However they are worded, all statements below give machine-learned estimates of the named method's results, not calculations or measurements. Some random noise has been added.

Surrogate HSE06 pairwise binding energy for the first-neighbour pair formed by Na occupying one Ge site and one Na atom in place of a host Ge atom in germanium (remark: all defects neutral): 2.6 eV.
In the case of SiGe, ordered as zinc blende (the real alloy is random) containing an interstitial Ni atom and Sn at a site normally held by Si as nearest neighbours (remark: all defects neutral), the defect-defect binding energy from surrogate HSE06 is 0.2 eV.
Surrogate HSE06 predicts the binding energy (separated minus paired, all defects neutral) for substitutional Au with Y on a host lattice site as its nearest neighbour in germanium to be 1.21 eV.
Question: For B at an interstitial site added to a vacancy decorated with one Sb on adjacent substitutional sites in silicon, what is the incremental binding energy (separate cluster and interstitial minus the combined complex, all neutral) in surrogate HSE06? Answer: 6.9 eV.
Density functional theory with surrogate HSE06 puts the stepwise interstitial binding energy for the defect in silicon made by adding the F interstitial to the vacancy-dopant cluster Sb2V (remark: all defects neutral) at 2.6 eV.
